ML estimates (not first-principles results).

formula	space group	case	method	remark	result
amorphous Sb15Si9S76	-	-	ML-r2SCAN+D3	a learned potential made the glass	formation energy -0.19 eV/atom
Ia-3 Y2O3(110) on Fd-3m Si(100)	-	-	ML-r2SCAN+rVV10	this method failed a lab check	work of separation 1.61 J/m²
GdPt2Ge	Pnma, #62	(201)-oriented surface	ML-LDA	-	surface energy 1.49 J/m²
RbCuS	Pnma, #62	-	ML-HSE	-	estimated band gap 2.98 eV